ML-DD-r2SCANH with spin-orbit coupling predicts that TlNaPo [No. 14] has an estimated band gap of 1.11 eV.